Rough figures, taken from calculations and perturbed at random

{"formula": "monoclinic HfO2", "case": "Sr_Hf-V_O complex", "xc": "approximate HSE06", "remark": "the host may rearrange around Sr_Hf–v_O(+2); a lower state of Sr_Hf–v_O(+2) may be missing", "+2/0 thermodynamic level (from VBM) [eV]": 0.44}